Compound  Symmetry  Functional  Remark  Electronic band gap at the r2SCAN+SOC level [eV]
Ca1 F16 Lu2 Pb1 Tb2  P1  ML-r2SCAN+SOC  4f levels left out  5.65
Fr2KGdCl6  Fm-3m  ML-r2SCAN+SOC  -  4.56
Cs1 F1  I4/mmm  ML-r2SCAN+SOC  -  6.31
CsRbLi4Co2H12  P1  ML-r2SCAN+SOC  -  2.52